Estimated by a model fitted to DFT

Ni(100) [Fm$\bar{3}$m]/Pd$_2$B(101) [Pnnm] stack
functional: estimated r2SCAN+rVV10
work of separation: 4.04 J/m^2

F-43m GaP(110) on P-4m2 AlInP2(100) [zincblende (110)]
functional: estimated r2SCAN+rVV10
work of separation: 2.14 J/m^2

Pm-3m NdCd(110) on P21/c LaTaO4(100)
functional: estimated r2SCAN+rVV10
remark: this method failed a lab check: work of separation
work of separation: 1.56 J/m^2

Sr$_2$Ru$_3$O$_{10}$(10$\bar{1}$) [C2/m]/PbClF(001) [P4/nmm] stack
functional: estimated r2SCAN+rVV10
remark: this method failed a lab check: work of separation
work of separation: 0.54 J/m^2

Zr$_3$O(0001) [R$\bar{3}$c]/ZnSnF$_6$(01$\bar{1}$2) [R$\bar{3}$] stack
functional: estimated r2SCAN+rVV10
remark: this method failed a lab check: work of separation
work of separation: 3.97 J/m^2

R-3m KPrO2(10-14) on P-4m2 CdZnTe2(100) [zincblende (110)]
functional: estimated r2SCAN+rVV10
work of separation: 0.47 J/m^2

Cu(110) [Fm$\bar{3}$m]/AlInN$_2$(010) [Pmc2$_1$] [wurtzite (10-10)] stack
functional: estimated r2SCAN+rVV10
remark: this method failed a lab check: work of separation
work of separation: 2.32 J/m^2

Bi$_2$O$_2$Se(101) [I4/mmm]/Ag$_3$PS$_4$(010) [Pmn2$_1$] stack
functional: estimated r2SCAN+rVV10
work of separation: 0.46 J/m^2

Ru(0001) [P6$_3$/mmc]/V$_8$N(100) [P4$_2$/mnm] stack
functional: estimated r2SCAN+rVV10
work of separation: 5.98 J/m^2

Cu$_6$Sn$_5$(001) [C2/c]/Cu$_3$Au(110) [Pm$\bar{3}$m] stack
functional: estimated r2SCAN+rVV10
work of separation: 2.69 J/m^2

LaTe(100) [Fm$\bar{3}$m]/Mo(100) [Im$\bar{3}$m] stack
functional: estimated r2SCAN+rVV10
work of separation: 2.55 J/m^2

R-3m HgIn(01-12) on R-3m Bi2GeTe4(0001)
functional: estimated r2SCAN+rVV10
remark: this method failed a lab check: work of separation
work of separation: 0.48 J/m^2